Formula, Functional, Minimum interfacial distance [Å]
"KNdTe₂ (10-14) [R-3m] on an OsSb₂ (101) [Pnnm] substrate, fit 2", ML-r2SCAN+rVV10, 2.82
P63/m Ti3Se4(10-10) on F-43m ZnS(110), ML-r2SCAN+rVV10, 2.39
Fdd2 Y3Ge5(011) on R32 Ga7Te10(01-12), ML-r2SCAN+rVV10, 2.44
MoTe₂ (001) [P2₁/m] on an InS (100) [Pnnm] substrate, ML-r2SCAN+rVV10, 3.50
"RuAl (100) [Pm-3m] on a Si (111) [Fd-3m] substrate, fit 3", ML-r2SCAN+rVV10, 2.28
LaMg₃ (100) [Fm-3m] on a Ca₃BN₃ (110) [P4/mmm] substrate, ML-r2SCAN+rVV10, 2.18
Fm-3m BaF2(111) on Fd-3m C(100), ML-r2SCAN+rVV10, 1.81
NaLuS₂ (0001) [R-3m] on a LuNiSb (110) [F-43m] substrate, ML-r2SCAN+rVV10, 2.61
YAg (110) [Pm-3m] on an Au (111) [Fm-3m] substrate, ML-r2SCAN+rVV10, 2.73
CaS (100) [Fm-3m] on a ZnSnSb₂ (110) [I-42d] substrate, ML-r2SCAN+rVV10, 2.63
PbTiO₃ (110) [Pm-3m] on a MoTe₂ (0001) [P6₃/mmc] substrate, ML-r2SCAN+rVV10, 3.15
Fd-3m C(100) on Pnma SrCaGe(001), ML-r2SCAN+rVV10, 2.12